orthorhombic yttrium molybdenum oxide (Y2MoO6) (Aea2, #41), (Y_Mo + Mo_Y) defect complex, charge: 0 by ML-r2SCAN -> site-exchange energy for two neighboring atoms 2.85 eV
I4/m Ti5Se4(100) on Fd-3m Ge(110) by ML-r2SCAN+rVV10 with HSE06 band edges (remark: this method failed a lab check) -> electron injection barrier 0.77 eV
triclinic Ge7Si25 (P1, #1), Si-site vacancy by ML-DD-RSH-CAM (remark: further charges may be stable) -> trap level Et − Ev (0/-1) 0.61 eV
orthorhombic Cu2SrPN (Cmcm, #63) by ML-HSE06 -> predicted band gap 0.00 eV
rutile-type IrO2(101) on top of cubic HfO2(110) by ML-r2SCAN+rVV10 with HSE06 band edges (remark: this method failed a lab check) -> electron injection barrier 2.81 eV
GeTeSeS glass (atomic ratio Ge:Te:Se:S = 39:32:5:24) by ML-r2SCAN+rVV10 (remark: a learned potential made the glass) -> formation energy relative to the pure elements -0.07 eV atom⁻¹
Ag3NSeO3 (R3c) by ML-r2SCAN -> average linear thermal expansion coefficient at 300 K 12.4 ×10⁻⁶ K⁻¹
monoclinic intermetallic MgMnNiRh (P2/c, #13) by ML-r2SCAN -> ωp 3.93 eV
tetragonal ZrO2 (zirconium(IV) oxide) (P4/nbm, #125), (Zr_O + O_Zr) defect complex, charge: 0 by ML-r2SCAN+U -> site-exchange energy for two neighboring atoms 10.54 eV
triclinic rubidium cesium lead chloride (Rb3Cs3PbCl8) (P1, #1) by ML-r2SCAN+rVV10 -> electron effective mass 1.77 mₑ
amorphous Pt62Si38 oxynitride with 17% N by ML-r2SCAN (remark: a learned potential made the glass) -> dielectric constant κ (static) 10.5
triclinic TaSbO5 (P-1, #2), Sb self-interstitial by ML-DD-RSH-CAM (remark: further charges may be stable) -> trap level Et − Ev (+1/0) 5.19 eV
monoclinic GeMoF4 (P21/c, #14) by ML-HSE06 -> predicted band gap 3.25 eV
W(110) on LiTaO3(10−10) (lithium niobate structure) by ML-r2SCAN+rVV10 with HSE06 band edges -> electron injection barrier 1.03 eV
BaIn2O4 (P21/c), F on O's site by ML-HSE06 (remark: further charges may be stable) -> trap level Et − Ev (+1/0) 2.69 eV
NaMgLiCl6 (Cc) by ML-r2SCAN+U+rVV10 -> electron effective mass 4.6 mₑ
Li2Mn2Se3 (C2/c) by ML-r2SCAN and HSE06 -> high-frequency relative permittivity 4.98
ML arsenene/Pb(111) interface by ML-r2SCAN+rVV10 -> unrelaxed work of adhesion 0.41 J/m^2
amorphous Al76Ni14P10 oxide by ML-r2SCAN+rVV10 (remark: a learned potential made the glass) -> mass per unit volume 3.28 g/cm³
orthorhombic strontium lead copper sulfide (SrPb6Cu2S8) (C222, #21), neutral S-site vacancy, S-rich limit by ML-r2SCANh -> formation energy E_f 2.39 eV
monoclinic calcium dysprosium niobium oxide (Ca2DyNbO6) (P21/c, #14), (Dy_Ca + Ca_Dy) defect complex, charge: 0 by ML-r2SCAN -> site-exchange energy for two neighboring atoms 0.68 eV
monoclinic zirconium manganese zinc oxide (Zr8MnZn7O24) (P21, #4) by ML-r2SCAN (remark: without LO-TO splitting) -> top zone-centre optical mode 708 cm⁻¹
CaO gate dielectric on 4H-SiC by ML-r2SCAN with hybrid band edges (remark: a learned potential made the glass; this method failed a lab check) -> conduction band offset (CBO, CaO relative to 4H-SiC) -0.60 eV
Ga0.3125Al0.6875Sb/In0.3125Al0.0625Ga0.625As0.8125P0.1875 interface, pseudomorphic on InP(001) by ML-HSE06 + SOC (remark: this method failed a lab check) -> conduction-band offset (In0.3125Al0.0625Ga0.625As0.8125P0.1875 minus Al0.6875Ga0.3125Sb) -0.67 eV